Formula & Space group & Method & Maximum phonon frequency [cm⁻¹] \\
\hline
Na$_{2}$PoO$_{3}$ & I$\bar{4}$m2 & ML-r2SCAN & 647 \\